Machine-learning estimates, not calculations

| formula | functional | work of separation [J/m²] |
|---|---|---|
| HfB2(10-11) on top of Au(110) | surrogate r²SCAN+rVV10 | 2.8 |
| Sc5Si3(0001) on top of Po(100) | surrogate r²SCAN+rVV10 | 2.2 |
| BP(111)B on top of KPrO2(0001) | surrogate r²SCAN+rVV10 | 0.7 |
| Immm Nb3B4(001) on P-3m1 TiSe2(0001) | surrogate r²SCAN+rVV10 | 2.3 |
| Cu6Sn5(001) on top of Th(100) | surrogate r²SCAN+rVV10 | 2.6 |
| CoSi2(111) on top of TiAl3(112) | surrogate r²SCAN+rVV10 | 2.8 |
| Hf3AlN(001) on top of TiAl(101) | surrogate r²SCAN+rVV10 | 3.2 |
| I4/mmm Ca4As2O(103) on P-4m2 HgCdTe2(100) [zincblende (110)] | surrogate r²SCAN+rVV10 | 1 |